Values estimated by a neural network for materials that may not exist (not first-principles results).

ML-DFT (r2SCAN) run on trigonal HgPtF₆ [P-31c, #163] finished: vibrational free energy at 100 K = 46 meV per atom
ML-DFT (r2SCAN) run on rhombohedral Al₂CrWN₆ [R-3m, #166] finished: vibrational free energy at 100 K = 87 meV per atom
ML-r2SCAN+U run on rhombohedral GaFe₃Bi₂F₁₈ [R-3, #148] finished: vibrational free energy at 100 K = 46 meV per atom
ML-DFT (r2SCAN) run on La2SiO4Te [Pbcm] finished: vibrational free energy at 100 K = 60 meV per atom
ML-DFT (r2SCAN) run on tetragonal ordered Sn₀.₂₅Ge₀.₅Si₀.₂₅ [I-42d, #122] finished: vibrational free energy at 100 K = 34 meV per atom
ML-r2SCAN+rVV10 run on orthorhombic PF₅ [Pbcm, #57] finished: vibrational free energy at 100 K = 76 meV per atom
ML-r2SCAN+rVV10 run on Sr4Te3Se [Cmmm] finished: vibrational free energy at 100 K = 11 meV per atom
ML-DFT (r2SCAN) run on triclinic VSbO₅ [P-1, #2] finished: vibrational free energy at 100 K = 75 meV per atom
ML-DFT (r2SCAN) run on monoclinic CaTi(PO₄)₂ [C2/c, #15] finished: vibrational free energy at 100 K = 90 meV per atom
ML-r2SCAN+rVV10 run on monoclinic Se₄H₆O₇Hg [P2₁, #4] finished: vibrational free energy at 100 K = 133 meV per atom
ML-DFT (r2SCAN) run on cubic Cd₂Sb₂O₇ [Fd-3m, #227] finished: vibrational free energy at 100 K = 64 meV per atom
ML-DFT (r2SCAN) run on orthorhombic SrCd₂O₃ [Immm, #71] finished: vibrational free energy at 100 K = 38 meV per atom
ML-DFT (r2SCAN) run on monoclinic Lu(TeO₃)F [P2₁/m, #11] finished: vibrational free energy at 100 K = 53 meV per atom
ML-DFT (r2SCAN) run on trigonal Ca₃SrGe₅O₁₄ [P321, #150] finished: vibrational free energy at 100 K = 68 meV per atom
ML-r2SCAN+U run on rhombohedral Ag₂MnTeO₆ [R3, #146] finished: vibrational free energy at 100 K = 60 meV per atom
ML-DFT (r2SCAN) run on trigonal SrMgZnBr₆ [P-31c, #163] finished: vibrational free energy at 100 K = 13 meV per atom
ML-DFT (r2SCAN) run on trigonal La₅N [P312, #149] finished: vibrational free energy at 100 K = 11 meV per atom
ML-r2SCAN+rVV10 run on monoclinic HgYAgTe₃ [P2₁/m, #11] finished: vibrational free energy at 100 K = 6 meV per atom
ML-r2SCAN+rVV10 run on Rb4Ru2OCl10 [I4/mmm] finished: vibrational free energy at 100 K = 26 meV per atom
ML-r2SCAN+rVV10 run on tetragonal Ag₂MgInTe₄ [I-42m, #121] finished: vibrational free energy at 100 K = 10 meV per atom
ML-DFT (r2SCAN) run on orthorhombic La₂Sc₂GaMo₂N₉ [Cmcm, #63] finished: vibrational free energy at 100 K = 66 meV per atom
ML-r2SCAN+rVV10 run on LaTiSbS6 [Cmc21] finished: vibrational free energy at 100 K = 34 meV per atom
ML-r2SCAN+rVV10 run on rhombohedral GeSe [R3m, #160] finished: vibrational free energy at 100 K = 17 meV per atom
ML-r2SCAN+rVV10 run on Sr5MgTe5Se2 [Pbam] finished: vibrational free energy at 100 K = 12 meV per atom